Machine-learning estimates, not calculations

[estimated r2SCAN] ZnSe, C_Se–V_Se complex carrying total charge +2, zinc-blende: migration barrier = 1.65 eV
[ML-estimated r2SCAN] HfO2 (P21/c), interstitial arsenic diffusion, monoclinic, charge +1: long-range migration barrier = 2.8 eV
[ML-r2SCAN] C (Fd-3m), S migration by the vacancy mechanism, diamond-cubic, on C's site, paired with a vacancy of C, charge +1: diffusion barrier = 7.74 eV
[ML-HSE06] SnO2, W atom at an interstitial site [+1], rutile: diffusion barrier = 1.27 eV